# Estimates from a network trained on simulations for known or invented materials (not calculations)

ML-DFT-r2SCAN run on LaIr5–N-terminated diamond(110) interface finished: interface energy per unit area = 4.69 J/m2
ML-DFT-r2SCAN run on YNi3–GaP(110) interface finished: interface energy per unit area = -0.43 J/m2
ML-DFT-r2SCAN run on TaN–α-Ga2O3(11-20) interface finished: interface energy per unit area = -3.65 J/m2
ML-DFT-r2SCAN run on Nb6C5–BeTe(110) interface finished: interface energy per unit area = 1.40 J/m2
ML-DFT-r2SCAN run on MgAu–SiGe(110) interface finished: interface energy per unit area = 0.87 J/m2
ML-DFT-r2SCAN run on NiAs–InGaAs2(001) interface finished: interface energy per unit area = 0.92 J/m2
ML-DFT-r2SCAN run on BaSi6–BAs(001) interface finished: interface energy per unit area = -0.39 J/m2
ML-DFT-r2SCAN run on Ni3Sb on InAlP2(001) finished: interface energy per unit area = 0.46 J/m2
ML-DFT-r2SCAN run on Rh2Ge–ZnO(10-10) interface finished: interface energy per unit area = 1.40 J/m2
ML-DFT-r2SCAN run on LuSi–CdZnTe2(001) interface finished: interface energy per unit area = 0.02 J/m2
ML-DFT-r2SCAN run on Y3Ge5–Cd2SeTe(001) interface finished: interface energy per unit area = -0.64 J/m2
ML-DFT-r2SCAN run on ZrCr2 on GaN(10-10) finished: interface energy per unit area = 0.48 J/m2
ML-DFT-r2SCAN run on Pt3Pb–Ge(111) interface finished: interface energy per unit area = -1.08 J/m2
ML-DFT-r2SCAN run on Nb3In on Ge(110) finished: interface energy per unit area = 0.41 J/m2
ML-DFT-r2SCAN run on Ni2Ge on AlGaN2(0001) finished: interface energy per unit area = 1.73 J/m2
ML-DFT-r2SCAN run on Zr6FeAl2–GaSb(001) interface finished: interface energy per unit area = -0.08 J/m2